Surrogate-model predictions

ML-estimated r2SCAN+rVV10 predicts that MoP(10-10)/hexagonal BN(0001) (remark: this method failed a lab check: work of separation) has an interface separation energy of 0.43 J/m².
ML-estimated r2SCAN+rVV10 gives Im-3m Ta(110) on Fm-3m Ni(111) an interface separation energy of 5.22 J/m².
ML-estimated r2SCAN+rVV10 predicts that R-3m B6P(10-11) on P2/c InTaO4(010) has an interface separation energy of 2.11 J/m².
ML-estimated r2SCAN+rVV10 gives Co2FeAl(111)/CaS(100) (remark: this method failed a lab check: work of separation) an interface separation energy of 1.02 J/m².
ML-estimated r2SCAN+rVV10 predicts that TiN(001) deposited on corundum-type In2O3(01−12) (remark: this method failed a lab check: a work of adhesion's change between two substrates) has a work of interfacial separation per unit area of 2.18 J/m².
ML-estimated r2SCAN+rVV10 predicts that Pt2Si3(0001)/Ti5Si3(0001) has an interface separation energy of 3.77 J/m².
ML-estimated r2SCAN+rVV10 gives CsGeI3(11-20)/Zn2V2O7(110) an interface separation energy of 0.3 J/m².
ML-estimated r2SCAN+rVV10 gives LiGa(100)/CaSe(100) (remark: this method failed a lab check: work of separation) an interface separation energy of 0.88 J/m².